Formula  Method  Remark  Formation energy [eV atom⁻¹]
glassy Se-As-Ga-Ge-S (14 at.% As, 11 at.% Ga, 8 at.% Ge and 8 at.% S, balance Se)  ML-r2SCAN+D3  a learned potential made the glass  -0.21
amorphous Ge52As8Se40  ML-r2SCAN+D3  a learned potential made the glass  -0.05
glassy Se-Si-Sb-As (30 at.% Si, 18 at.% Sb and 4 at.% As, balance Se)  ML-r2SCAN+D3  a learned potential made the glass  -0.21
glassy Se-As-Si (27 at.% As and 10 at.% Si, balance Se)  ML-r2SCAN+D3  a learned potential made the glass  -0.14
amorphous Sb82Mg18 oxide  ML-DFT-r2SCAN  a learned potential made the glass  -1.98
glassy silicon aluminum scandium oxide (Si₀.₄₈Al₀.₄₄Sc₀.₀₈O₁.₇₄)  ML-DFT-r2SCAN  a learned potential made the glass  -3.05
glassy Si-Se-S-Ga (33 at.% Se, 13 at.% S and 12 at.% Ga, balance Si)  ML-r2SCAN+D3  a learned potential made the glass  -0.32
glassy Mg₁₈.₉Si₁₄.₁Y₈.₃Ti₂.₆O₃₈.₇N₁₇.₄  ML-DFT-r2SCAN  a learned potential made the glass  -2.51
amorphous Ge53Ga32S15  ML-r2SCAN+D3  a learned potential made the glass  -0.27
amorphous Si81Fe19 oxide  ML-DFT-r2SCAN  a learned potential made the glass  -2.81
amorphous Al53Si33Y14 oxynitride with 32% N  ML-DFT-r2SCAN  a learned potential made the glass  -2.50
glassy Si-Mg-Ta-O (cation ratio Si:Mg:Ta = 81:16:3)  ML-DFT-r2SCAN  a learned potential made the glass  -2.90
glassy Se-Ga-Si-Sb (22 at.% Ga, 14 at.% Si and 7 at.% Sb, balance Se)  ML-r2SCAN+D3  a learned potential made the glass  -0.43
glassy silicon titanium yttrium oxide (Si₀.₆₅Ti₀.₂₈Y₀.₀₇O₁.₉₆₅)  ML-DFT-r2SCAN  a learned potential made the glass  -3.02
amorphous As21Se56Te23  ML-r2SCAN+D3  a learned potential made the glass  0.04
amorphous As29Ge29Sb10S28Se4  ML-r2SCAN+D3  a learned potential made the glass  -0.04
amorphous Sr40Si33Ta27 oxide  ML-DFT-r2SCAN  a learned potential made the glass  -3.13
glassy Se-As (17 at.% As, balance Se)  ML-r2SCAN+D3  a learned potential made the glass  0.05
amorphous Ge33As18Se49  ML-r2SCAN+D3  a learned potential made the glass  -0.09
glassy Ge-Si (17 at.% Si, balance Ge)  ML-r2SCAN+D3  a learned potential made the glass  -0.22
glassy Sr₁₉.₇Si₁₈.₅Ti₂.₉O₅₁.₈N₇.₁  ML-DFT-r2SCAN  a learned potential made the glass  -2.95
amorphous Ta70Si30 oxide  ML-DFT-r2SCAN  a learned potential made the glass  -2.91
amorphous Sb23Ga5Ge16Te36Se20  ML-r2SCAN+D3  a learned potential made the glass  -0.08
melt-quenched amorphous Ga-Ge (15 at.% Ge, balance Ga)  ML-r2SCAN+D3  a learned potential made the glass  -0.53